Q: What does ML-r2SCAN give for HfMoN3OTaTi (Pmmm)?
A: The formation energy is -1.69 eV/atom.

Q: What does ML-r²SCAN+rVV10 give for BaGe2O12Rb2Te2 (R-3)?
A: The formation energy is -1.84 eV/atom.

Q: What does ML-r²SCAN+rVV10 give for Cs2Ca25Cl52 (P1)?
A: The formation energy is -2.76 eV/atom.

Task: estimate the ML-r2SCAN result for O7Sr2YZr4 (I4/m).
Answer: formation energy -2.89 eV/atom

Task: estimate the ML-r2SCAN result for BiGe2Ho6Te3 (C2/m).
Answer: formation energy -1.38 eV/atom

Q: What does ML-r2SCAN give for MnNi2Sn (I4/mmm)?
A: The formation energy is -0.22 eV/atom.

Task: estimate the ML-r2SCAN result for AgCaHgMnSe4 (I-4).
Answer: formation energy -0.76 eV/atom

Task: estimate the ML-r²SCAN+rVV10 result for MnNb2S2Te4 (P-3m1).
Answer: formation energy -0.68 eV/atom